Properties predicted by machine learning for materials that may not exist (not first-principles results).

[ML-DFT (r2SCAN)] ZnGe8PdAu2 (Imma): formation energy = 0.04 eV/atom
[ML-r2SCAN+rVV10] CeC10N2H10Cl4 (C2/m): formation energy = -0.45 eV/atom
[ML-r2SCAN+rVV10] PoNiO3 (Pnma): formation energy = -1.13 eV/atom
[ML-DFT (r2SCAN)] CaBeGe (P4/nmm): formation energy = -0.49 eV/atom